Machine-learning estimates, not calculations

Task: estimate the ML-predicted r²SCAN+rVV10 result for Fd-3m ZrW2(110) on Pm-3n V3Ge(110).
Answer: work of separation 5.88 J/m²

Q: What does ML-predicted r²SCAN+rVV10 give for cubic PbSe (111)/trigonal CaI2 (0001)?
A: The work of separation is 0.21 J/m².

Q: What does ML-predicted r²SCAN+rVV10 give for ε-ZnO2H2 (001)/cubic CsPbF3 (110)?
A: The work of separation is 0.59 J/m².

Q: What does ML-predicted r²SCAN+rVV10 give for Y(0001) on C-ended WC(0001) (tungsten carbide structure) (remark: this method has passed no lab check, and failed one on pairs that react)?
A: The work of separation is 6.24 J/m².

Task: estimate the ML-predicted r²SCAN+rVV10 result for cubic SrPd2 (111)/rhombohedral PdCoO2 (0001).
Answer: work of separation 3.3 J/m²

Q: What does ML-predicted r²SCAN+rVV10 give for Pb(111) on BaWO4(101) (scheelite structure) (remark: this method failed a lab check: a work of adhesion's change between two substrates)?
A: The work of separation is 0.38 J/m².

Q: What does ML-predicted r²SCAN+rVV10 give for Pm-3m RbCaF3(100) on I4/mmm XeF2(101)?
A: The work of separation is 0.25 J/m².

Q: What does ML-predicted r²SCAN+rVV10 give for face-centered cubic Al (111)/cubic YPd3 (100)?
A: The work of separation is 3.96 J/m².

Q: What does ML-predicted r²SCAN+rVV10 give for C2/m NbSb2(001) on I4/mmm Bi2O2Se(112) (remark: this method failed a lab check: work of separation)?
A: The work of separation is 1.73 J/m².

Task: estimate the ML-predicted r²SCAN+rVV10 result for cubic ScPtSb (100)/cubic SrTiO3 (100).
Answer: work of separation 1.13 J/m²

Q: What does ML-predicted r²SCAN+rVV10 give for P63/mmc Tm(10-11) on Pm-3m Sc3InN(111)?
A: The work of separation is 2.73 J/m².

Q: What does ML-predicted r²SCAN+rVV10 give for hexagonal Cr2AlC (0001)/hexagonal NbSi2 (0001)?
A: The work of separation is 5.51 J/m².

Q: What does ML-predicted r²SCAN+rVV10 give for orthorhombic SrCaGe (001)/hexagonal MnTe (10-12)?
A: The work of separation is 1.16 J/m².

Task: estimate the ML-predicted r²SCAN+rVV10 result for hexagonal TiB2 (10-12)/face-centered cubic Pd (100).
Answer: work of separation 4.73 J/m²

Q: What does ML-predicted r²SCAN+rVV10 give for face-centered cubic Pd (110)/cubic Ti2C (110)?
A: The work of separation is 5.65 J/m².

Q: What does ML-predicted r²SCAN+rVV10 give for orthorhombic Ag3Sn (001)/orthorhombic Pd2B (010)?
A: The work of separation is 2.57 J/m².

Q: What does ML-predicted r²SCAN+rVV10 give for orthorhombic WP2 (010)/δ-TaNi3 (010)?
A: The work of separation is 3.91 J/m².

Task: estimate the ML-predicted r²SCAN+rVV10 result for Fd-3m Co3O4(100) on I-42d ZnGeAs2(100).
Answer: work of separation 2.36 J/m²

Q: What does ML-predicted r²SCAN+rVV10 give for I4/mcm Cr5B3(112) on I4/mmm Pa(101)?
A: The work of separation is 4.78 J/m².

Q: What does ML-predicted r²SCAN+rVV10 give for hexagonal NbN (10-10)/hexagonal KSnAs (10-10) (remark: this method failed a lab check: work of separation)?
A: The work of separation is 1.05 J/m².

Q: What does ML-predicted r²SCAN+rVV10 give for tetragonal TaO2 (110)/cubic NiMnSb (111)?
A: The work of separation is 2.14 J/m².

Task: estimate the ML-predicted r²SCAN+rVV10 result for cubic Cu3TaS4 (110)/cubic Co3O4 (110).
Answer: work of separation 1.54 J/m²

Q: What does ML-predicted r²SCAN+rVV10 give for tetragonal Cu2CdSnS4 (103)/rhombohedral La4Ti3O12 (0001)?
A: The work of separation is 0.72 J/m².

Q: What does ML-predicted r²SCAN+rVV10 give for orthorhombic MgSiN2 (010)/orthorhombic MgTi2O5 (110)?
A: The work of separation is 2.15 J/m².